Output of a DFT surrogate for known or invented materials:

compound & space group & method & result \\
\hline
Mg2Pd5Tl & Cmmm & ML-r²SCAN, from the Fermi surface & mean plasma energy ħω_p 4.61 eV \\
Sr3Ge4Sb4 & Immm & ML-r²SCAN+rVV10 & Drude plasma frequency 3.88 eV \\
GaPt3Zn4 & I4/mmm & ML-r2SCAN & Drude plasma frequency 6.64 eV \\
Sr6Mg6As5Cl2 & C2/c & ML-r²SCAN+rVV10 & Drude plasma frequency 1.75 eV \\
Nb3Cr5Co6As2Rh4 & Fm-3m & ML-r2SCAN & Drude plasma frequency 1.83 eV \\
Y2PdSi3 & P6/mmm & ML-r²SCAN, from the Fermi surface & mean plasma energy ħω_p 3.44 eV \\
Ta2OsC & P63/mmc & ML-r2SCAN & Drude plasma frequency 4.70 eV \\
Ba2AuZn6Ga & C2/m & ML-r2SCAN & Drude plasma frequency 3.08 eV \\
Ca8Pd3Ag2 & Cmmm & ML-r2SCAN & Drude plasma frequency 3.03 eV \\
BaCa2Mg3Zn6Cu & P1 & ML-r2SCAN & Drude plasma frequency 3.79 eV \\
Sr12Ge5W15 & Cmme & ML-r2SCAN & Drude plasma frequency 1.97 eV \\
Hf2CrTe3S & Cm & ML-r2SCAN & Drude plasma frequency 1.69 eV \\
KNaPd12Se4 & P63mc & ML-r2SCAN & Drude plasma frequency 2.00 eV \\
Zr4BN & Imma & ML-r2SCAN & Drude plasma frequency 2.48 eV \\
La2MgIr2 & C2/c & ML-r2SCAN & Drude plasma frequency 2.20 eV \\
MgTi4Mo3Ir & Pmmm & ML-r2SCAN & Drude plasma frequency 3.91 eV \\